ML-HSE06 with spin–orbit coupling predicts that the junction between GaP0.375Sb0.625 and In0.4375Al0.5Ga0.0625As, strained to GaAs (001) (remark: this method failed a lab check) has a valence-band edge of GaP0.375Sb0.625 above that of In0.4375Al0.5Ga0.0625As of 0.78 eV.
ML-HSE06 with spin–orbit coupling gives AlAs/ZnSe0.8125Te0.1875 on InP(001) (remark: this method failed a lab check) a valence-band edge of AlAs above that of ZnSe0.8125Te0.1875 of 0.20 eV.
ML-HSE06 with spin–orbit coupling predicts that Si0.46875Ge0.53125/ZnS0.375Se0.625 on Si0.25Ge0.75(001) (remark: this method failed a lab check) has a valence-band edge of Si0.46875Ge0.53125 above that of ZnS0.375Se0.625 of 1.25 eV.
ML-HSE06 with spin–orbit coupling gives Zn0.625Cd0.375Se/In0.4375Ga0.5625As on InP(110) (remark: this method failed a lab check) a valence-band edge of Zn0.625Cd0.375Se above that of In0.4375Ga0.5625As of -0.90 eV.
ML-HSE06 with spin–orbit coupling predicts that the junction between AlAs and InAs0.0625P0.9375, strained to In0.25Ga0.75P (001) (remark: this method failed a lab check) has a valence-band edge of AlAs above that of InAs0.0625P0.9375 of -0.28 eV.
ML-HSE06 with spin–orbit coupling gives the junction between GaP and In0.125Ga0.875P, strained to GaP (001) (remark: this method failed a lab check) a valence-band edge of GaP above that of In0.125Ga0.875P of -0.07 eV.
ML-HSE06 with spin–orbit coupling predicts that the junction between In0.75Al0.25As0.625P0.375 and In0.5625Al0.4375As0.5625Sb0.4375, strained to GaSb (001) (remark: this method failed a lab check) has a valence-band edge of In0.75Al0.25As0.625P0.375 above that of In0.5625Al0.4375As0.5625Sb0.4375 of -0.25 eV.
ML-HSE06 with spin–orbit coupling predicts that the junction between In0.25Ga0.75As0.4375P0.5625 and GaAs, strained to GaAs (001) (remark: this method failed a lab check) has a valence-band edge of In0.25Ga0.75As0.4375P0.5625 above that of GaAs of -0.22 eV.